Estimates, from a fitted model

Columns: ML-estimated optical dielectric constant; ML-estimated band gap E_g [eV]
Ca$_2$TiO$_4$ = 4.36, 3.87
SnCl4 = 2.90, 4.64
Ti2MnAl2FeS10 = 9.9, 0.78
Al0.56Ga0.41Ge0.03N = 4.51, 4.57
CeIn$_4$P$_{12}$ (Im$\bar{3}$) = 13.7, 0.84